Surrogate-model predictions for real and hypothetical materials

Calculations on bilayer Bi2SbO5(OH) with ML-r²SCAN+rVV10 (remark: this method failed a lab check) yield an interlayer separation energy of 0.45 J m⁻².
Calculations on a (20-21) slab of calcium cobalt germanide (Ca2Co3Ge) [P63/mmc] with ML-r2SCAN meta-GGA yield a surface energy γ of 1.1 J m⁻².
With ML-r2SCAN meta-GGA, we obtain for Ba2Pb3O8 [R-3m] a K_0 of 89 GPa.
Calculations on the (100) intermetallic Mo3Ga surface [Pm-3n] with ML-RPBE yield a RPBE-calculated oxygen adsorption energy ΔE_O* of -1.4 eV.
With an ML model of a dielectric-dependent hybrid+SOC, we obtain for the junction between AgNbO3 and AgTaO3 on a (001) PrScO3 substrate (remark: this method failed a lab check) a barrier height for holes going from AgNbO3 to AgTaO3 of 0.2 eV.
With ML-r²SCAN+rVV10, we obtain for amorphous (ZrO2)0.48(GeO2)0.43(TiO2)0.09 (remark: a learned potential made the glass) a volumetric mass density of 4.8 g/cm3.
With ML-r2SCAN meta-GGA, we obtain for intermetallic NaPt5Be4 [Pmmm] an estimated band gap of 0.0 eV.
Calculations on K in W at 900 K with ML-r2SCAN meta-GGA yield a free energy of grain boundary segregation of -2.7 eV.
With ML-r²SCAN+D3, we obtain for amorphous Sb31Se10S59 (remark: a learned potential made the glass) a ΔE_form of -0.1 eV atom⁻¹.
Calculations on K2PdSi6O15 [C2/c] with ML-HSE06 hybrid DFT yield an estimated band gap of 3.5 eV.
Calculations on a (331) slab of rubidium potassium phosphide (Rb2KP) [F-43m] (from the bulk band edges) with ML-HSE06 hybrid DFT yield a valence band maximum below the vacuum level of 2.1 eV.
Calculations on amorphous Si0.6Al0.29Ca0.11O1.357N0.259 with ML-r2SCAN meta-GGA (remark: a learned potential made the glass) yield a total dielectric constant (electronic + ionic) of 6.7.